Wherever a method is named below, the value is a machine-learned estimate of what it would give, not a calculation or measurement. Some random noise has been added.

For Ag (001) in contact with Ta-terminated 211 MAX-structured Ta₂AlC (0001) across an interface containing a sheet density of 3.1e14 N atoms per cm² (remark: this method has passed no lab check, and failed one on pairs that react), the work of adhesion (energy per area to part the interface into relaxed surfaces, leaving the impurity where the energy is lower) expected from surrogate r2SCAN+rVV10 is about 2.4 J/m2.
For a system consisting of a pair made of O-site Bi and interstitial Nb in rhombohedral AlLaO3, the surrogate hybrid DFT (HSE06) E_bind for neutral defects (energy cost of separating the pair) is 4.4 eV.
As for the defect in Si made by adding the Cu interstitial to a vacancy with two Ge on neighbouring lattice sites, the trap binding energy (last interstitial only, all species neutral, positive if trapped) with surrogate hybrid DFT (HSE06) comes out at 3.8 eV.
For the best-site segregation energy of Au on SiGe (001) with substitutional In on the Si site at the interface (remark: an idealized interface), surrogate DFT (r2SCAN) yields -1.00 eV.
Next is Cl on C's site next to P on C's site in 4H-SiC (P63mc), where surrogate hybrid DFT (HSE06) puts the binding energy (positive if they attract) (between neutral defects) at 1.31 eV.
For Cu on Si's site next to H on Ge's site in zinc-blende SiGe (F-43m, an ordered alloy), surrogate hybrid DFT (HSE06) gives the binding energy (positive if they attract) (between neutral defects) as 1.56 eV.
